Estimates, from a fitted model

# ML-estimated energy of formation [eV/atom]; ML-estimated Debye temperature θ_D [kelvin]; ML-estimated bulk modulus [gigapascals]
LaNi2Al20: -0.24 460 90
MnH₂SeO₅: -1.24 330 38
FeAg2SiTe4: -0.14 170 41
MnTeO4: -1.54 430 120
Ce5Mg3: -0.11 160 28
Au3Al: -0.27 150 140
LaFe: 0.02 190 48
BClO: -1.89 240 10
SnGeO<sub>4</sub>: -1.96 610 220
YRu2: -0.26 260 170
SiAu: -0.05 230 110
sodium auride: -0.28 180 39
NaBe<sub>3</sub>B<sub>6</sub>H<sub>25</sub>: -0.16 410 15
Li3Hg11: -0.25 110 35
YScTeO<sub>6</sub>: -2.83 500 150
Sb<sub>0.7</sub>As<sub>1.3</sub>: -0.05 250 47